Machine-learning estimates (not simulated directly).

Al₂O₃ with an Al₃Co metal gate, with 2 O/nm² at the interface
functional: ML-DFT (r2SCAN)
remark: a learned potential made the glass; this method failed a lab check
effective workfunction Φ_eff: 3.73 eV

Al₂O₃ with a crystalline CoNbN₂ metal gate
functional: ML-DFT (r2SCAN)
remark: a learned potential made the glass; this method failed a lab check
effective workfunction Φ_eff: 3.82 eV

Al₂O₃ with a CaIr metal gate, with 2 O/nm² at the interface
functional: ML-DFT (r2SCAN)
remark: a learned potential made the glass; this method failed a lab check
effective workfunction Φ_eff: 3.34 eV

ReRu on amorphous Al2O3 with 7 O/nm² between them
functional: ML-DFT (r2SCAN)
remark: a learned potential made the glass; this method failed a lab check
effective workfunction Φ_eff: 5.71 eV

HfO₂ with a Mo₃Ir metal gate
functional: ML-DFT (r2SCAN)
remark: a learned potential made the glass; this method failed a lab check
effective workfunction Φ_eff: 3.98 eV

crystalline CrTa on amorphous Al2O3
functional: ML-DFT (r2SCAN)
remark: a learned potential made the glass; this method failed a lab check
effective workfunction Φ_eff: 3.98 eV

HfO₂ with a Pb₃Ir metal gate, with 7 O/nm² at the interface
functional: ML-DFT (r2SCAN)
remark: a learned potential made the glass; this method failed a lab check
effective workfunction Φ_eff: 4.84 eV

SiO₂ with a BiNi metal gate
functional: ML-DFT (r2SCAN)
remark: a learned potential made the glass; this method failed a lab check
effective workfunction Φ_eff: 4.09 eV

crystalline MoTaN2 on amorphous HfSiO4
functional: ML-DFT (r2SCAN)
remark: a learned potential made the glass; this method failed a lab check
effective workfunction Φ_eff: 4.95 eV

PdCo on amorphous SiO2
functional: ML-DFT (r2SCAN)
remark: a learned potential made the glass; this method failed a lab check
effective workfunction Φ_eff: 4.56 eV

ZrO₂ with a ZrNb metal gate
functional: ML-DFT (r2SCAN)
remark: a learned potential made the glass; this method failed a lab check
effective workfunction Φ_eff: 3.76 eV

ZrO₂ with a crystalline Hf₃Os metal gate
functional: ML-DFT (r2SCAN)
remark: a learned potential made the glass; this method failed a lab check
effective workfunction Φ_eff: 3.58 eV